Compound  Symmetry  System  Theory  Remark  Result
FeWO4  Pbcn  (100) surface  ML-RPBE  -  N adsorption energy (RPBE) 2.01 eV
SrAlAmO4  I4mm  -  ML-DFT-HSE06  -  predicted band-gap energy 2.59 eV
Ba2CaSm3Tl3S9  C2/c  -  ML-r2SCAN and r2SCAN+rVV10  -  εs 19.5
amorphous Ga7Si4Te64Se25  -  -  ML-r2SCAN+D3  a learned potential made the glass  formation energy per atom -0.04 eV atom⁻¹
MgGe4IrBr12  Cm  -  ML-r2SCAN+rVV10  -  formation enthalpy -0.68 eV atom⁻¹
Nb3ZnC2  P63/mmc  -  ML-DFT-r2SCAN  -  predicted band-gap energy 0.00 eV
Cr(100) [Im-3m]/Si3N4(0001) [P63/m]  -  -  ML-r2SCAN+rVV10 with HSE06 band edges  this method failed a lab check  φBn 3.75 eV
La3O3(OH)Se  C2  -  ML-G0W0 with spin-orbit coupling  -  predicted band-gap energy 4.00 eV